Estimates for ideal, clean interfaces

{"formula": "Gd3NbO7(010)/Zn3Mo2O9(001) junction", "xc": "estimated r²SCAN+rVV10", "ideal work of separation [J/m²]": 1.75}
{"formula": "thulium(10-10)/Ta2GaC(0001) junction", "xc": "estimated r²SCAN+rVV10", "ideal work of separation [J/m²]": 3.7}
{"formula": "zinc(0001)/V3S(100) junction", "xc": "estimated r²SCAN+rVV10", "ideal work of separation [J/m²]": 2.33}
{"formula": "magnesium oxide (100)/barium magnesium tungstate (100) junction", "xc": "estimated r²SCAN+rVV10", "ideal work of separation [J/m²]": 2.12}
{"formula": "Pm-3m Sr3SnO(110) on Fm-3m ZrB12(100)", "xc": "estimated r²SCAN+rVV10", "ideal work of separation [J/m²]": 1.53}
{"formula": "I4/mmm In(101) on R-3c InF3(01-12)", "xc": "estimated r²SCAN+rVV10", "remark": "this method failed a lab check: work of separation", "ideal work of separation [J/m²]": 0.82}
{"formula": "nickel arsenide (10-10)/ScPt(110) junction", "xc": "estimated r²SCAN+rVV10", "ideal work of separation [J/m²]": 2.07}
{"formula": "titanium(0001)/platinum(II) sulfide (101) junction", "xc": "estimated r²SCAN+rVV10", "remark": "this method failed a lab check: work of separation", "ideal work of separation [J/m²]": 3.96}
{"formula": "zirconium monotelluride (11-20)/SiC2N4(110) junction", "xc": "estimated r²SCAN+rVV10", "remark": "this method failed a lab check: work of separation", "ideal work of separation [J/m²]": 0.88}
{"formula": "P6/mmm CoSn(10-10) on R-3m KDyS2(10-14)", "xc": "estimated r²SCAN+rVV10", "remark": "this method failed a lab check: work of separation", "ideal work of separation [J/m²]": 1.08}
{"formula": "lead sulfide (110)/rhodium(III) sulfide (010) junction", "xc": "estimated r²SCAN+rVV10", "ideal work of separation [J/m²]": 0.77}
{"formula": "dinickel silicide (001)/Pt2Ge(11-21) junction", "xc": "estimated r²SCAN+rVV10", "ideal work of separation [J/m²]": 3.24}
{"formula": "Mg2NF(001)/tetragonal zirconia(001) junction", "xc": "estimated r²SCAN+rVV10", "ideal work of separation [J/m²]": 0.95}
{"formula": "P63/mmc WS2(0001) on I4122 CdAs2(110)", "xc": "estimated r²SCAN+rVV10", "ideal work of separation [J/m²]": 0.5}
{"formula": "P63/mmc Ti2InN(0001) on Pm-3m TiRe(100)", "xc": "estimated r²SCAN+rVV10", "ideal work of separation [J/m²]": 5.52}
{"formula": "Pm-3m Ti3AlN(110) on Pnma PtGe(101)", "xc": "estimated r²SCAN+rVV10", "ideal work of separation [J/m²]": 4.27}
{"formula": "Sr(111) on MoB2(01−12) (rhombohedral MoB2 structure)", "xc": "estimated r²SCAN+rVV10", "remark": "this method has passed no lab check, and failed one on pairs that react", "ideal work of separation [J/m²]": 2.42}
{"formula": "hexagonal carbon(0001)/La2BiO2(101) junction", "xc": "estimated r²SCAN+rVV10", "ideal work of separation [J/m²]": 0.44}
{"formula": "BaPd(010)/cubic boron nitride (110) junction", "xc": "estimated r²SCAN+rVV10", "remark": "this method failed a lab check: work of separation", "ideal work of separation [J/m²]": 0.96}
{"formula": "Pt2Ge3(100)/Li2CeP2(0001) junction", "xc": "estimated r²SCAN+rVV10", "remark": "this method failed a lab check: work of separation", "ideal work of separation [J/m²]": 1.58}
{"formula": "cadmium(0001) in contact with B-ended titanium diboride (0001)", "xc": "estimated r²SCAN+rVV10", "remark": "this method has passed no lab check, and failed one on pairs that react", "ideal work of separation [J/m²]": 2.11}
{"formula": "Pm-3m ScPt(111) on Pm-3m YPt3(110)", "xc": "estimated r²SCAN+rVV10", "ideal work of separation [J/m²]": 4.6}
{"formula": "LaZn5(10-10)/niobium digermanide (10-10) junction", "xc": "estimated r²SCAN+rVV10", "ideal work of separation [J/m²]": 2.78}
{"formula": "scandium dodecaboride (100)/magnesium(10-10) junction", "xc": "estimated r²SCAN+rVV10", "ideal work of separation [J/m²]": 2.69}
{"formula": "barium tungstate (001)/copper vanadium selenide (100) junction", "xc": "estimated r²SCAN+rVV10", "ideal work of separation [J/m²]": 0.64}
{"formula": "BaMoO3(100)/LaPt2(100) junction", "xc": "estimated r²SCAN+rVV10", "ideal work of separation [J/m²]": 3.22}
{"formula": "lithium(111)/PdCoO2(01-15) junction", "xc": "estimated r²SCAN+rVV10", "ideal work of separation [J/m²]": 3.83}
{"formula": "lead(001) in contact with niobium nitride (001)", "xc": "estimated r²SCAN+rVV10", "remark": "this method has passed no lab check, and failed one on pairs that react", "ideal work of separation [J/m²]": 0.95}
{"formula": "BaNb7O9(001)/Ba3As2O8(0001) junction", "xc": "estimated r²SCAN+rVV10", "remark": "this method failed a lab check: work of separation", "ideal work of separation [J/m²]": 0.73}
{"formula": "CaAg(001)/magnesium(10-10) junction", "xc": "estimated r²SCAN+rVV10", "ideal work of separation [J/m²]": 1.36}
{"formula": "dizirconium silicide (001)/indium bismuthide (001) junction", "xc": "estimated r²SCAN+rVV10", "ideal work of separation [J/m²]": 2.41}
{"formula": "YIr2(111)/cesium hexafluorogermanate (111) junction", "xc": "estimated r²SCAN+rVV10", "remark": "this method failed a lab check: work of separation", "ideal work of separation [J/m²]": 0.75}